Q: What does ML-r2SCAN+rVV10 give for amorphous As45Te51Se4 (remark: a learned potential made the glass)?
A: The average CN is 2.5.

Task: estimate the ML-DFT-r2SCAN result for amorphous Co29B25Nb35Te11 (remark: a learned potential made the glass).
Answer: average CN 10.5